Properties predicted by machine learning for materials that may not exist.

ML-r²SCAN with HSE06 band edges run on ZrRu on a Ga2AsP(110) substrate (remark: this method failed a lab check) finished: barrier height ΦBn = 0.89 eV
ML-HSE06 run on zinc aluminum telluride (I-4, tetragonal), Te_{Zn} (remark: further charges may be stable) finished: (+1/0) thermodynamic transition level above the valence band edge = 0.59 eV
ML-r²SCAN+rVV10 run on amorphous Al0.47P0.23La0.2Y0.1O1.323N0.271 (remark: a learned potential made the glass) finished: energy of formation = -2.95 eV atom⁻¹
ML-r²SCAN+rVV10 run on two-layer FeC2N2Te2 slab (remark: this method failed a lab check) finished: work of separation W_sep = 0.250 J m-2